{"formula": "Ga4ZnAs4Te", "sg": "I-4, no. 82", "xc": "ML-r2SCAN", "ε_∞ (r2SCAN)": 11}